Estimated by a model fitted to DFT

Cmcm La3TaO7(001) on Fm-3m HgF2(110) | ML-predicted r2SCAN+rVV10 | interface separation energy: 2.15 J/m2
zirconium dodecaboride (111) [Fm-3m] on top of silver(111) [Fm-3m] | ML-predicted r2SCAN+rVV10 | interface separation energy: 2.25 J/m2
magnesium fluoride (101)/sodium(110) interface | ML-predicted r2SCAN+rVV10 (remark: this method failed a lab check: a work of adhesion's change between two substrates) | work of interfacial separation per unit area: 0.41 J/m2
anatase-type titanium dioxide (001)/cerium(111) interface | ML-predicted r2SCAN+rVV10 (remark: this method failed a lab check: a work of adhesion's change between two substrates) | work of interfacial separation per unit area: 2.38 J/m2
MgPd(100) [Pm-3m] on top of zirconium dodecaboride (111) [Fm-3m] | ML-predicted r2SCAN+rVV10 | interface separation energy: 3.4 J/m2
CoSn(10-10) [P6/mmm] on top of trinickel phosphide (101) [I-4] | ML-predicted r2SCAN+rVV10 | interface separation energy: 3.15 J/m2
beryllium(0001) [P6_3/mmc] on top of K2PtS2(011) [Immm] | ML-predicted r2SCAN+rVV10 (remark: this method failed a lab check: work of separation) | interface separation energy: 0.52 J/m2
P4/mbm Nb3B2(110) on Pmmn Ag3Sn(021) | ML-predicted r2SCAN+rVV10 | interface separation energy: 2.96 J/m2
iridium oxide (110) [P4_2/mnm] on top of samarium(0001) [P6_3/mmc] | ML-predicted r2SCAN+rVV10 | interface separation energy: 5.42 J/m2
Pm-3m BaSnO3(100) on F-43m ScNiSb(110) | ML-predicted r2SCAN+rVV10 | interface separation energy: 2.47 J/m2
I4/mmm Na2HgO2(001) on P63/mmc AgCoO2(0001) | ML-predicted r2SCAN+rVV10 | interface separation energy: 1.01 J/m2
C2/m Ni3Sn4(20-1) on Pbcn Mo2C(101) | ML-predicted r2SCAN+rVV10 | interface separation energy: 3.24 J/m2